A fitted model's guesses for possibly hypothetical materials (not calculations)

- strontium metaniobate (P6_3/mcm): ML-DFT-r2SCAN electron polaron binding 345 meV
- Ba6Ni7F26 (Immm): ML-DFT-r2SCAN electron polaron binding 306 meV
- KAlTeO (Cc): ML-r²SCAN+rVV10 and r²SCAN electron polaron binding 49 meV
- BaSrY2O6 (P4mm): ML-DFT-r2SCAN electron polaron binding 211 meV
- CaMgZnP2 (Cmc21): ML-r²SCAN+rVV10 and r²SCAN electron polaron binding 27 meV
- magnesium antimonate (P-31m): ML-DFT-r2SCAN electron polaron binding 107 meV
- Ba3Si6Sn4P2 (P-1): ML-DFT-r2SCAN electron polaron binding 13 meV
- VIn3P2O12 (R-3m): ML-DFT-r2SCAN electron polaron binding 311 meV
- YMg6Al3Ag3SbTe15 (Pmn2_1): ML-r²SCAN+rVV10 and r²SCAN electron polaron binding 27 meV
- ReSbO5 (I-4): ML-DFT-r2SCAN electron polaron binding 206 meV
- MgBe3S4 (P-43m): ML-r²SCAN+rVV10 and r²SCAN electron polaron binding 52 meV
- CaTiGa2O6 (C2/m): ML-DFT-r2SCAN electron polaron binding 285 meV
- Sc4AgBiO8 (R3m): ML-r²SCAN+rVV10 and r²SCAN electron polaron binding 164 meV
- TmWO4Br (Cc): ML-DFT-r2SCAN electron polaron binding 192 meV
- SmBN2 (P-1): ML-DFT-r2SCAN electron polaron binding 131 meV
- Li3CuGe2Te6 (Cc): ML-r²SCAN+rVV10 and r²SCAN electron polaron binding 11 meV
- Na2Si2AgSbP2 (P-1): ML-r²SCAN+rVV10 and r²SCAN electron polaron binding 15 meV
- LiAgBeAl2S5 (P21): ML-DFT-r2SCAN electron polaron binding 44 meV
- H14C19S2N6O4 (Pn-3m): ML-DFT-r2SCAN electron polaron binding 120 meV
- Li13Nb2H9Se3O23 (Cm): ML-DFT-r2SCAN electron polaron binding 362 meV
- GdYSnAs2O10 (I-4m2): ML-DFT-r2SCAN electron polaron binding 118 meV
- CoO2 (I4/m): ML-r²SCAN+U+rVV10 and r²SCAN+U electron polaron binding 56 meV
- calcium phosphide (P-1): ML-r²SCAN+rVV10 and r²SCAN electron polaron binding 53 meV
- Sr8VSnHO11 (C2/c): ML-r²SCAN+rVV10 and r²SCAN electron polaron binding 233 meV
- Sc2(HPO3)3 (P6_3/m): ML-DFT-r2SCAN electron polaron binding 330 meV
- cadmium selenide (R3m): ML-r²SCAN+rVV10 and r²SCAN electron polaron binding 11 meV
- CaO2 (C2/c): ML-DFT-r2SCAN electron polaron binding 270 meV
- InTlTeS2 (Cmc2_1): ML-r²SCAN+rVV10 and r²SCAN electron polaron binding 21 meV
- Na2InIrS4 (R-3m): ML-DFT-r2SCAN electron polaron binding 37 meV
- MgBeSeS (R3m): ML-DFT-r2SCAN electron polaron binding 42 meV
- MgSi7Ag2Te9Se2S2 (C2): ML-DFT-r2SCAN electron polaron binding 14 meV
- Ag2GeP2 (I-42d): ML-DFT-r2SCAN electron polaron binding 3 meV